Machine-learning estimates, not calculations

cubic Co2MnSi(111) covered by cubic Co2FeGa(111) was studied in surrogate r2SCAN+rVV10, where its W_sep equals 6.01 J/m2. Within surrogate r2SCAN+rVV10, P4/nmm BaHCl(001) on P-3m1 SnS2(0001) is found to have a W_sep of 0.29 J/m2. Within surrogate r2SCAN+rVV10, cubic ZnCr2O4(110) covered by orthorhombic SrHfO3(001) is found to have a W_sep of 3.04 J/m2. Pm-3m NiAl(111) on F-43m GaP(111)A was studied in surrogate r2SCAN+rVV10 (remark: this method failed a lab check: work of separation), where its W_sep equals 3.11 J/m2.